# Properties predicted by machine learning

We ran ML-DFT-r2SCAN on Ti₃Sb/InAs (100) and found that its specific interface energy γi is -0.2 J/m².
When AuCu on GaP(110) is calculated with ML-DFT-r2SCAN, the specific interface energy γi is 0.9 J/m².